A fitted model's guesses (not calculations).

With ML-r2SCAN+rVV10, we obtain for LiDyUBr4Cl5 in C2 an effective mass of holes of 15 m₀.

Calculations on NaMo2O4 in P-1 with ML-r2SCAN meta-GGA yield an effective mass of holes of 2.8 m₀.

With ML-r2SCAN meta-GGA, we obtain for K3Al2P3 in P2_1/m, #11 an effective mass of holes of 1.5 m₀.

Calculations on CdYAgSe3 in Cmcm, #63 with ML-r2SCAN+rVV10 yield an effective mass of holes of 0.7 m₀.

With ML-r2SCAN+rVV10, we obtain for Li2Br7N7 in Cmm2, #35 an effective mass of holes of 2.5 m₀.

With ML-r2SCAN+U+rVV10, we obtain for Li2CrF6 in P2_1/c, #14 an effective mass of holes of 12 m₀.

Calculations on CsGe4BSe10 in I-4, #82 with ML-r2SCAN+rVV10 yield an effective mass of holes of 4 m₀.

Calculations on Ca3InP3 in Pnma, #62 with ML-r2SCAN+rVV10, averaged at 300 K yield an average hole effective mass of 0.6 m₀.

Calculations on Rb3TlCl6 in P21/c with ML-r2SCAN+rVV10 yield an effective mass of holes of 12 m₀.

With ML-r2SCAN+rVV10, we obtain for KPuSnTe3 in P2_1/m, #11 an effective mass of holes of 1.5 m₀.

With ML-r2SCAN meta-GGA, we obtain for K2AcPuO6 in P3m1, #156 an effective mass of holes of 4 m₀.

With ML-r2SCAN+rVV10, we obtain for In4GeTe6Se2S in P-1, #2 an effective mass of holes of 1.0 m₀.

Calculations on BaHI in P4/nmm, #129 with ML-r2SCAN+rVV10 yield an effective mass of holes of 1.0 m₀.

With ML-r2SCAN+rVV10, we obtain for Ga2ZnTe3 in C2/m, #12 an effective mass of holes of 0.6 m₀.

Calculations on Cd2(SeO3)F2 in Pnma, #62 with ML-r2SCAN meta-GGA yield an effective mass of holes of 5 m₀.

With ML-r2SCAN meta-GGA, we obtain for Li3Sc3TiSe2S6 in R-3m an effective mass of holes of 0.5 m₀.

With ML-r2SCAN meta-GGA, we obtain for Ca3Y3Ga4As3S9 in R3m, #160 an effective mass of holes of 0.7 m₀.

Calculations on Cs2P2Se6 in R-3, #148 with ML-r2SCAN+rVV10 yield an effective mass of holes of 1.7 m₀.

With ML-r2SCAN+rVV10, we obtain for Rb4CeAc3S8 in R-3m an effective mass of holes of 48 m₀.

With ML-r2SCAN meta-GGA, we obtain for NpCdH2BrO2 in P-4, #81 an effective mass of holes of 20 m₀.

Calculations on CaZnF4 in P2_1/c, #14 with ML-r2SCAN meta-GGA yield an effective mass of holes of 5 m₀.

With ML-r2SCAN meta-GGA, we obtain for Ba2AlGaHgF12 in P-3m1, #164 an effective mass of holes of 11 m₀.

With ML-r2SCAN+U, we obtain for Bi4NiFe3O12 in P1, #1 an effective mass of holes of 3.1 m₀.

Calculations on Cs2KYbF6 in Fm-3m with ML-r2SCAN meta-GGA yield an effective mass of holes of 28 m₀.

Calculations on Y3ZrAg3TeS8 in C2/c with ML-r2SCAN+rVV10 yield an effective mass of holes of 0.8 m₀.

Calculations on TlLa(AsO4)2 in I213 with ML-r2SCAN meta-GGA yield an effective mass of holes of 6 m₀.

With ML-r2SCAN meta-GGA, we obtain for NaCuS2 in P21/c an effective mass of holes of 1.7 m₀.

Calculations on LaAlTeO6 in P-31c, #163 with ML-r2SCAN+rVV10 yield an effective mass of holes of 4 m₀.

Calculations on GaAl5O9 in P-3, #147 with ML-r2SCAN meta-GGA yield an effective mass of holes of 4 m₀.

With ML-r2SCAN+rVV10, we obtain for C12H15Cl2CoS4O in P-1, #2 an effective mass of holes of 14 m₀.

Calculations on CsAu in Pm-3m with ML-HSE06 with spin-orbit coupling where it matters, averaged at 300 K yield an average hole effective mass (HSE06) of 0.23 m₀.

With ML-r2SCAN meta-GGA, we obtain for SrAg2F8 in P422 an effective mass of holes of 6 m₀.